{"compound": "monoclinic K3Rb3C2O6F2", "space_group": "C2, no. 5", "system": "V_F", "method": "ML-DD-RSH-CAM", "remark": "further charges may be stable", "donor level (+1/0) above Ev [eV]": 6.44}
{"compound": "orthorhombic LaInS3", "space_group": "Pnma, no. 62", "system": "V_S", "method": "ML-r2SCAN with HSE06 band edges", "remark": "further charges may be stable", "donor level (+1/0) above Ev [eV]": 1.63}
{"compound": "trigonal Bi2SeS2", "space_group": "P321, no. 150", "system": "V_Se", "method": "ML-DD-RSH-CAM", "remark": "further charges may be stable", "donor level (+1/0) above Ev [eV]": 1.25}
{"compound": "monoclinic CuSi2P3", "space_group": "Cc, no. 9", "system": "As_Si", "method": "ML-DD-RSH-CAM", "remark": "further charges may be stable", "donor level (+1/0) above Ev [eV]": 0.85}